Te2PdCu3 [Fmmm]; ML-r²SCAN; formation energy -0.09 eV/atom
In2Si3C3S3 [Pmm2]; ML-r²SCAN; formation energy -0.38 eV/atom
ThAu2AlSi [P4/nmm]; ML-r²SCAN; formation energy -0.73 eV/atom
Sn6BiAs2Se3 [R-3m]; ML-r²SCAN; formation energy -0.20 eV/atom
HfZrOs4Si2 [P4/mmm]; ML-r²SCAN; formation energy -0.52 eV/atom
Si2CuGe [I4/mmm]; ML-r²SCAN; formation energy 0.16 eV/atom
Mg(BH4)2 [P4_2/m]; ML-r²SCAN; formation energy -0.19 eV/atom
La12AgIn3 [P4/mmm]; ML-r²SCAN; formation energy -0.29 eV/atom
SrNbO(IO3)5 [Cc]; ML-r²SCAN; formation energy -0.98 eV/atom
ZrTiBiP [P6_3mc]; ML-r²SCAN; formation energy -0.98 eV/atom
CaYAu4 [Amm2]; ML-r²SCAN; formation energy -0.80 eV/atom
Gd2TeO6 [P42/mnm]; ML-r²SCAN+rVV10; formation energy -2.74 eV/atom